crystal & space group & case & functional & defect formation energy [eV] \\
\hline
In$_{5}$RhY & P4/mmm & neutral Rh vacancy defect, Rh-rich & ML-r²SCAN & 2.01 \\
ordered Hf$_{0.75}$Ti$_{0.25}$V$_{2}$ & R3m & neutral Hf vacancy defect, Hf-rich & ML-r²SCAN & 3.57 \\
Tl7Ag36Se22 & Fm-3m & neutral Ag vacancy, Ag-rich & ML-r²SCAN+rVV10 & 0.30 \\
Pb$_{2}$AgSe$_{3}$ & P$\bar{3}$m1 & neutral Ag vacancy defect, Ag-rich & ML-r²SCAN+rVV10 & 0.51 \\
Ag3InTe4 & I-42m & neutral Ag vacancy, Ag-rich & ML-r²SCAN+rVV10 & 0.82 \\
SrZn4Te5 & I-4 & neutral Te vacancy, Te-rich & ML-r²SCAN+rVV10 & 2.91 \\
Pt$_{4}$YLa$_{3}$ & P$\bar{1}$ & neutral Pt vacancy defect, Pt-rich & ML-r²SCAN & 2.40 \\
KCa6O6(O2) & P-43m & neutral O vacancy, O-rich & ML-r²SCAN & -0.05 \\
Pd$_{2}$Sr$_{8}$N & C2/m & neutral N vacancy defect, N-rich & ML-r²SCAN & 1.90 \\
Cu$_{7}$Te & Cmcm & neutral Te vacancy defect, Te-rich & ML-r²SCAN & 1.17 \\
NiZn$_{3}$O$_{4}$ & Pm$\bar{3}$m & neutral Ni vacancy defect, Ni-rich & ML-r²SCAN+U & 3.24 \\
Hf3Al & P2/m & neutral Al vacancy, Al-rich & ML-r²SCAN & 3.11 \\
NiGa4N5 & P-4m2 & neutral Ni vacancy, Ni-rich & ML-r²SCAN & 2.69 \\
ZrTeSe & P2$_{1}$/m & neutral Zr vacancy defect, Zr-rich & ML-r²SCAN+rVV10 & 5.35 \\
Ta$_{2}$V$_{3}$Cu$_{15}$Te$_{12}$Ir$_{8}$ & C2/m & neutral Cu vacancy defect, Cu-rich & ML-r²SCAN & 0.22 \\
Na2CuTaSe4 & C2 & neutral Cu vacancy, Cu-rich & ML-r²SCAN+rVV10 & 1.20 \\
SnMgSr$_{2}$S$_{5}$ & Cmc2$_{1}$ & neutral Mg vacancy defect, Mg-rich & ML-r²SCAN+rVV10 & 4.97 \\
Al$_{2}$CrC$_{2}$ & C2 & neutral Cr vacancy defect, Cr-rich & ML-r²SCAN & 3.16 \\
Cs2Cu2Te7Se & P21 & neutral Te vacancy, Te-rich & ML-r²SCAN+rVV10 & 0.69 \\
La13Al2In7Re14 & I212121 & neutral Re vacancy, Re-rich & ML-r²SCAN & 1.31 \\
BiAlAu$_{6}$ & P4/mmm & neutral Al vacancy defect, Al-rich & ML-r²SCAN & 0.66 \\
CaAs$_{2}$O$_{6}$ & P$\bar{3}$1m & neutral O vacancy defect, O-rich & ML-HSE & 4.10 \\
Pt$_{8}$Pa & I4/mmm & neutral Pt vacancy defect, Pt-rich & ML-r²SCAN & 0.52 \\
Y$_{3}$Th & P3m1 & neutral Th vacancy defect, Th-rich & ML-r²SCAN & 1.85 \\